Formula	Space group	Case	Method	Remark	Result
Mn5Ga10Si3Te2	P-31m	-	ML-r²SCAN	-	Drude plasma frequency 2.9 eV
trigonal Ti6O (0001)/orthorhombic MoO3 (100) stack	-	-	ML-r2SCAN+rVV10 with HSE06 band edges	this method failed a lab check	Φ_Bn 0.2 eV
Ba2Zn(BS3)2	C2/m	B vacancy, in the growth that favours it most	ML-r2SCAN with HSE06 band edges	further charges may be stable	formation energy with the Fermi level at midgap 1.2 eV
Ta2Ru	I4/mmm	(103) surface	ML-r²SCAN	-	work function 4.6 eV
PbSnO3/BaTiO3 interface, coherently strained to (001)-oriented KTa0.5Nb0.5O3	-	-	an ML model of a dielectric-dependent hybrid with spin–orbit coupling	this method failed a lab check	conduction band discontinuity ΔE_c (positive if higher in BaTiO3) -0.2 eV
calcium magnesium oxide (Ca5MgO6)	C2/m, #12	Ca_i, at the defect's most favorable μ limit	ML-r2SCAN with HSE06 band edges	further charges may be stable	formation energy with the Fermi level at midgap 3.5 eV
iron(II) chromite (FeCr2O4)	Fd-3m, #227	300 K	ML-r2SCAN+U	-	lattice contribution to thermal conductivity in the isotopically pure limit 32 W/(m K)
K3TeC3S2N3	P21, #4	-	ML-r2SCAN+rVV10	without LO-TO splitting	ω_max(Γ) 2206 cm^-1
a-GeScSrON (20 at.% Ge, 16 at.% Sc, 4 at.% Sr, 43.8 at.% O and 16.2 at.% N)	-	-	ML-r²SCAN	a learned potential made the glass	energy of formation (E_form) -2.3 eV per atom
Cd2BAlS5	Cmc21, #36	300 K	ML-r²SCAN	-	lattice contribution to thermal conductivity in the isotopically pure limit 2.3 W/(m K)
SbBr2Cl	P-1, #2	-	ML-HSE	-	estimated band gap E_g 3.7 eV
InAs0.3125P0.6875/Al0.1875Ga0.8125Sb on InP(001)	-	-	ML-HSE06 with spin–orbit coupling	this method failed a lab check	conduction band discontinuity ΔE_c (positive if higher in Al0.1875Ga0.8125Sb) 0.7 eV
hafnium tin oxide (HfSnO4)	Cmmm, #65	neutral V_O, in the oxygen-rich limit	ML-r²SCAN	-	E_f 5.0 eV
manganese platinum oxide (MnPt3O8)	R-3m, #166	-	ML-r2SCAN+rVV10	-	estimated band gap E_g 1.6 eV
InP/AlSb0.5625As0.4375 interface, coherently strained to (001)-oriented InAs	-	-	ML-HSE06 with spin–orbit coupling	this method failed a lab check	valence band discontinuity ΔE_v (positive if higher in InP) -0.3 eV
YScNi2Mo4O6	P-1, #2	-	ML-r2SCAN+U, with HSE06's ε∞	-	static k value 23
SrCuAs2O7	F-43m, #216	-	ML-HSE	-	optical permittivity ε_opt 3.0
strontium tin selenide (Sr2SnSe3)	P-3m1, #164	-	ML-r2SCAN+rVV10	without LO-TO splitting	ω_max(Γ) 177 cm^-1
intermetallic Mn2Be9Ga12Fe3	I4mm, #107	-	ML-r²SCAN	-	rigidity modulus 81 GPa
CaAl7Zn10Ga4Au	Pm, #6	-	ML-r²SCAN	-	estimated band gap E_g 0.0 eV
tricobalt tetraselenide (Co3Se4)	Fd-3m, #227	300 K	ML-r²SCAN	-	lattice contribution to thermal conductivity in the isotopically pure limit 19 W/(m K)
a-SiLaAlON (28.9 at.% Si, 5.5 at.% La, 2.2 at.% Al, 51.3 at.% O and 12 at.% N)	-	-	ML-r²SCAN	a learned potential made the glass	estimated band gap E_g including band-tail states 3.6 eV
intermetallic La5Au4Zn	P4/mmm, #123	(001)-oriented surface	ML-r²SCAN	-	DFT-r2SCAN H2O adsorption energy -0.7 eV
Sr2Zr8Ga3Te25Rh6	Cc	(010) surface	ML-r²SCAN	-	work function 4.4 eV
CaAg2ZnF8	P-1	(11-2) surface, from the bulk band edges	ML-r²SCAN	-	ionization potential (IP) 7.6 eV
amorphous Zn38Hf37N13Ge12 oxide	-	-	ML-r2SCAN+rVV10	a learned potential made the glass	modulus of elasticity in tension 110 GPa
Ag2Al2TeO3	C2, #5	O_Al	ML-r2SCAN with HSE06 band edges	further charges may be stable	(+/0) defect level above the top of the valence band 0.7 eV
MoNi3 on Si(001)	-	-	ML-r²SCAN	-	interface energy per unit area -0.3 J/m^2
TlTi2F7	Cmmm	-	ML-r2SCAN+U and HSE06	-	optical permittivity ε_opt 2.7
magnesium platinum hydride (Mg2Pt2H)	Cmce, #64	(130)-oriented surface	ML-GGA-PBEsol	-	work function 4.3 eV
TaInBi2Te5Se2	R3m, #160	-	ML-r2SCAN+rVV10	-	valence-band hole effective mass 0.5 m₀
HfSiS/GeSe monolayer junction	-	-	ML-r2SCAN+rVV10	-	ideal work of separation (unrelaxed) 0.4 J/m^2